{"formula": "2L-Hf3Te2", "xc": "ML-r2SCAN+rVV10", "remark": "this method failed a lab check", "work of separation [J/m²]": 0.459}